Q: What does ML-r²SCAN + spin-orbit coupling give for MgSnSiO$_{5}$ (space group C2/c)?
A: The r2SCAN band gap with spin-orbit coupling is 3.83 eV.

Task: estimate the ML-r²SCAN + spin-orbit coupling result for Sc2Ge3SeO8 (space group P-1).
Answer: r2SCAN band gap with spin-orbit coupling 2.86 eV

Q: What does ML-r²SCAN + spin-orbit coupling give for SrAs$_{8}$N$_{14}$ (space group Cmcm)?
A: The r2SCAN band gap with spin-orbit coupling is 2.46 eV.

Q: What does ML-r²SCAN + spin-orbit coupling give for RbKCO3 (space group Ibca)?
A: The r2SCAN band gap with spin-orbit coupling is 4.31 eV.

Task: estimate the ML-r²SCAN + spin-orbit coupling result for K$_{2}$CaSi$_{2}$O$_{5}$(CO$_{3}$) (space group P6$_{3}$22).
Answer: r2SCAN band gap with spin-orbit coupling 4.75 eV

Task: estimate the ML-r²SCAN + spin-orbit coupling result for CuH$_{4}$TeO$_{6}$ (space group Pna2$_{1}$).
Answer: r2SCAN band gap with spin-orbit coupling 1.75 eV

Task: estimate the ML-r²SCAN + spin-orbit coupling result for Na$_{2}$HfSe$_{2}$S (space group P2$_{1}$).
Answer: r2SCAN band gap with spin-orbit coupling 1.84 eV

Task: estimate the ML-r²SCAN + spin-orbit coupling result for C$_{14}$H$_{13}$N$_{3}$O$_{6}$ (space group P4/mbm).
Answer: r2SCAN band gap with spin-orbit coupling 2.19 eV

Q: What does ML-r²SCAN + spin-orbit coupling give for Na3ReAs3F18 (space group P1)?
A: The r2SCAN band gap with spin-orbit coupling is 2.71 eV.

Q: What does ML-r²SCAN + spin-orbit coupling give for LaZrF$_{7}$ (space group P2$_{1}$3)?
A: The r2SCAN band gap with spin-orbit coupling is 6.99 eV.

Q: What does ML-r²SCAN + spin-orbit coupling give for CsKSiSe$_{2}$S (space group Pm)?
A: The r2SCAN band gap with spin-orbit coupling is 2.99 eV.

Task: estimate the ML-r²SCAN + spin-orbit coupling result for Cs$_{5}$K$_{5}$Si$_{3}$Ge$_{2}$F$_{30}$ (space group P312).
Answer: r2SCAN band gap with spin-orbit coupling 6.97 eV

Task: estimate the ML-r²SCAN + spin-orbit coupling result for RbBiCl14 (space group P1).
Answer: r2SCAN band gap with spin-orbit coupling 2.46 eV

Task: estimate the ML-r²SCAN + spin-orbit coupling result for K$_{3}$Zn$_{2}$Cl$_{7}$ (space group I4/mmm).
Answer: r2SCAN band gap with spin-orbit coupling 3.53 eV

Task: estimate the ML-r²SCAN + spin-orbit coupling result for Ga2Se5 (space group I4/m).
Answer: r2SCAN band gap with spin-orbit coupling 1.72 eV

Task: estimate the ML-r²SCAN + spin-orbit coupling result for HgB$_{4}$O$_{7}$ (space group Pmn2$_{1}$).
Answer: r2SCAN band gap with spin-orbit coupling 2.43 eV

Task: estimate the ML-r²SCAN + spin-orbit coupling result for K$_{3}$Sc(BO$_{3}$)$_{2}$ (space group Pnnm).
Answer: r2SCAN band gap with spin-orbit coupling 3.86 eV

Q: What does ML-r²SCAN + spin-orbit coupling give for InVO$_{2}$(SeO$_{3}$)$_{2}$ (space group Pm)?
A: The r2SCAN band gap with spin-orbit coupling is 2.10 eV.

Q: What does ML-r²SCAN + spin-orbit coupling give for Bi$_{6}$TeSe$_{2}$S$_{3}$I$_{6}$ (space group Pc)?
A: The r2SCAN band gap with spin-orbit coupling is 0.81 eV.

Q: What does ML-r²SCAN + spin-orbit coupling give for Cs2NaPH6 (space group Fm-3m)?
A: The r2SCAN band gap with spin-orbit coupling is 2.94 eV.

Task: estimate the ML-r²SCAN + spin-orbit coupling result for F$_{5}$H$_{12}$AlN (space group P2$_{1}$/c).
Answer: r2SCAN band gap with spin-orbit coupling 7.82 eV

Q: What does ML-r²SCAN + spin-orbit coupling give for CaYSbTeS$_{2}$ (space group P-3m1)?
A: The r2SCAN band gap with spin-orbit coupling is 0.55 eV.

Task: estimate the ML-r²SCAN + spin-orbit coupling result for LiTl$_{5}$Br$_{2}$Cl$_{4}$ (space group Amm2).
Answer: r2SCAN band gap with spin-orbit coupling 2.52 eV

Task: estimate the ML-r²SCAN + spin-orbit coupling result for Ca$_{3}$Ga$_{4}$O$_{9}$ (space group P-1).
Answer: r2SCAN band gap with spin-orbit coupling 3.60 eV

Task: estimate the ML-r²SCAN + spin-orbit coupling result for C$_{24}$H$_{31}$BN$_{9}$Tl (space group R3m).
Answer: r2SCAN band gap with spin-orbit coupling 4.52 eV

Task: estimate the ML-r²SCAN + spin-orbit coupling result for BaCaB$_{4}$Te$_{4}$S$_{4}$ (space group I4$_{1}$/a).
Answer: r2SCAN band gap with spin-orbit coupling 2.15 eV

Task: estimate the ML-r²SCAN + spin-orbit coupling result for GdAuICl$_{3}$ (space group P6$_{3}$mc).
Answer: r2SCAN band gap with spin-orbit coupling 1.98 eV

Task: estimate the ML-r²SCAN + spin-orbit coupling result for AgIn$_{2}$AsTe$_{2}$ (space group I-4m2).
Answer: r2SCAN band gap with spin-orbit coupling 0.00 eV

Q: What does ML-r²SCAN + spin-orbit coupling give for Pd$_{2}$V$_{2}$O$_{7}$ (space group C2/c)?
A: The r2SCAN band gap with spin-orbit coupling is 1.03 eV.

Q: What does ML-r²SCAN + spin-orbit coupling give for Y$_{2}$Tl$_{4}$InI$_{11}$ (space group P2$_{1}$)?
A: The r2SCAN band gap with spin-orbit coupling is 2.40 eV.

Task: estimate the ML-r²SCAN + spin-orbit coupling result for Ge12H21ClTi2O (space group P-1).
Answer: r2SCAN band gap with spin-orbit coupling 1.32 eV

Task: estimate the ML-r²SCAN + spin-orbit coupling result for O13H14ClN (space group P21).
Answer: r2SCAN band gap with spin-orbit coupling 5.04 eV